# Properties predicted by machine learning for possibly hypothetical materials (not simulated directly)

MoSSe monolayer (S side down) supported on In(101)
functional: ML-r2SCAN+rVV10
unrelaxed work of separation: 0.49 J/m²

La2Cu3Si (Cm), (010) slab
functional: ML-r²SCAN
surface energy: 1.13 J/m2